## film of tetragonal Ti₄O₅(101) on tetragonal Ba₂TiSi₂O₈(100)
ML-r²SCAN+rVV10 with HSE06 band edges results
remark: this method failed a lab check
electron barrier: 1.06 eV

## film of cubic Sc₃InN(100) on cubic ZnAl₂O₄(100)
ML-r²SCAN+rVV10 with HSE06 band edges results
remark: this method failed a lab check
electron barrier: 1.81 eV

## film of orthorhombic W₂C(111) on hexagonal BaAgSb(0001)
ML-r²SCAN+rVV10 with HSE06 band edges results
remark: this method failed a lab check
electron barrier: 0.42 eV

## film of tetragonal TiAl₃(001) on hexagonal ZnO(112̄0)
ML-r²SCAN+rVV10 with HSE06 band edges results
remark: this method failed a lab check
electron barrier: -0.09 eV

## film of cubic LaZn(110) on triclinic Mg₂V₂O₇(001)
ML-r²SCAN+rVV10 with HSE06 band edges results
remark: this method failed a lab check
electron barrier: 0.37 eV

## film of trigonal Ta₂C(0001) on tetragonal Ba₂OTe(001)
ML-r²SCAN+rVV10 with HSE06 band edges results
remark: this method failed a lab check
electron barrier: -0.12 eV

## film of tetragonal Ta₅Ge₃(211) on trigonal BaSb₂O₆(112̄0)
ML-r²SCAN+rVV10 with HSE06 band edges results
remark: this method failed a lab check
electron barrier: 0.63 eV

## film of trigonal Ta₂C(0001) on tetragonal Ba₄Sb₂O(001)
ML-r²SCAN+rVV10 with HSE06 band edges results
remark: this method failed a lab check
electron barrier: -0.17 eV

## P-3m1 PtSe2(0001) on Pnma CsPbBr3(010), fit 2
ML-r²SCAN+rVV10 with HSE06 band edges results
remark: this method failed a lab check
electron barrier: 1.02 eV

## film of orthorhombic Pd₃S(001) on monoclinic InTaO₄(010)
ML-r²SCAN+rVV10 with HSE06 band edges results
remark: this method failed a lab check
electron barrier: 2.12 eV

## film of cubic Pt(100) on orthorhombic CaSc₂O₄(001)
ML-r²SCAN+rVV10 with HSE06 band edges results
remark: this method failed a lab check
electron barrier: 2.61 eV

## film of cubic Ta(100) on rhombohedral ScAlCO(011̄2)
ML-r²SCAN+rVV10 with HSE06 band edges results
remark: this method failed a lab check
electron barrier: 0.39 eV

## Fm-3m Pd(110) on P4/nmm Ba2OTe(001)
ML-r²SCAN+rVV10 with HSE06 band edges results
remark: this method failed a lab check
electron barrier: 0.71 eV

## film of orthorhombic CuTe(001) on cubic SrTiO₃(110)
ML-r²SCAN+rVV10 with HSE06 band edges results
remark: this method failed a lab check
electron barrier: 1.07 eV

## P63/mmc AlTi4N3(0001) on R-3m B6P(01-12)
ML-r²SCAN+rVV10 with HSE06 band edges results
remark: this method failed a lab check
electron barrier: 1.04 eV

## film of hexagonal TiSe(101̄0) on orthorhombic OsP₂(010)
ML-r²SCAN+rVV10 with HSE06 band edges results
remark: this method failed a lab check
electron barrier: 0.14 eV